Output of a DFT surrogate (not calculations)

With ML-r2SCAN+rVV10, we obtain for PdZrF8 (Pca21) an electron effective mass m* of 2.9 m_0.
With ML-r²SCAN, we obtain for SrIr2GeSi (I4mm, no. 107) a predicted electronic band gap of 0.00 eV.
With ML-r2SCAN+U, we obtain for Pd2CuF6 (P42/mnm, no. 136) a predicted electronic band gap of 1.32 eV.
Calculations on the GeAsSe (001) [Pnna]/Ge (110) [Fd-3m] interface with ML-r2SCAN+rVV10 (remark: this method failed a lab check) yield a work of separation W_sep of 0.41 J/m2.
With ML-r²SCAN, we obtain for amorphous Sn67Hf15Zn10Ti8 oxide (remark: a learned potential made the glass) an ε(0) of 15.9.
With ML-HSE06, we obtain for Ga₁₁Ge₃₄As₄Te₂₆S₂₅ glass (remark: a learned potential made the glass) a predicted energy gap excluding band tails of 1.67 eV.
Calculations on Zn0.5Cd0.5Se/AlP0.5Sb0.5 on InP(001) with ML-HSE06 + spin-orbit coupling (remark: this method failed a lab check) yield a conduction band lineup (second layer measured from the first layer) of 0.52 eV.
Calculations on Sr7Ru2O12 (P1, no. 1) with ML-r²SCAN yield a r2SCAN electronic dielectric constant of 4.65.
Calculations on Dy on ZnO (0001) with ML-r²SCAN yield a specific interface energy γi of -7.10 J/m2.
Calculations on the NaCuTi2S4 (102) surface (I-42m, no. 121) with ML-r²SCAN yield a γ_surf of 0.45 J/m2.
With ML-r2SCAN+rVV10, we obtain for the NbAs (001) [I41md]/Cu3TaSe4 (110) [P-43m] interface (remark: this method failed a lab check) a work of separation W_sep of 2.23 J/m2.
With ML-r²SCAN, we obtain for the (10-1) surface of CaYAl6Co2Ag6 (P21/m) a γ_surf of 1.17 J/m2.
Calculations on Si3Te (P4/mmm) with ML-r2SCAN+rVV10 yield an incompressibility of 61 GPa.
With ML-r²SCAN, we obtain for the Sr21Ta7Ru3O39 (201) surface (P4/mmm, no. 123) an E_vac − EF of 2.30 eV.
With ML-r²SCAN, we obtain for a dilute Y solute in Sc (Fm-3m) a solution energy E_sol (elemental solute reference) of 0.49 eV.
With ML-r2SCAN+rVV10, we obtain for the Ba2CaWO6 (101) [I4/m]/Cs (111) [Im-3m] interface (remark: this method failed a lab check) a work of separation W_sep of 0.88 J/m2.